Surrogate-model predictions

Cr3C2(001) grown on NbB2(10-11)
functional: surrogate r2SCAN+rVV10
work per unit area to separate the interface into two free surfaces: 4 J/m^2

I4/m Ta4N5(100) on Cmcm TiSi2(001)
functional: surrogate r2SCAN+rVV10
work per unit area to separate the interface into two free surfaces: 2.3 J/m^2

cubic CdS(110) grown on LaCuOSe(100)
functional: surrogate r2SCAN+rVV10
work per unit area to separate the interface into two free surfaces: 0.6 J/m^2

Nb(110) grown on Zr3Al3C5(0001)
functional: surrogate r2SCAN+rVV10
work per unit area to separate the interface into two free surfaces: 3 J/m^2

YB4(001) grown on YbHg(100)
functional: surrogate r2SCAN+rVV10
work per unit area to separate the interface into two free surfaces: 4.3 J/m^2

VP(10-10) grown on BiCuS2(001)
functional: surrogate r2SCAN+rVV10
remark: this method failed a lab check: work of separation
work per unit area to separate the interface into two free surfaces: 1.1 J/m^2

Co2AlSi2(0001) grown on LaMg3(111)
functional: surrogate r2SCAN+rVV10
work per unit area to separate the interface into two free surfaces: 3 J/m^2

Ga(001) grown on LaZn(110)
functional: surrogate r2SCAN+rVV10
work per unit area to separate the interface into two free surfaces: 2.2 J/m^2

Ir3Si(001) grown on Sc4C3(100)
functional: surrogate r2SCAN+rVV10
remark: this method failed a lab check: work of separation
work per unit area to separate the interface into two free surfaces: 3.9 J/m^2

Sn(100) grown on W2B(211)
functional: surrogate r2SCAN+rVV10
work per unit area to separate the interface into two free surfaces: 2.7 J/m^2

tetragonal MoO2(001) grown on Mo3Te4(10-11)
functional: surrogate r2SCAN+rVV10
work per unit area to separate the interface into two free surfaces: 1.2 J/m^2

P63/mmc ScTe(10-11) on Im-3m Fe(100)
functional: surrogate r2SCAN+rVV10
work per unit area to separate the interface into two free surfaces: 3.2 J/m^2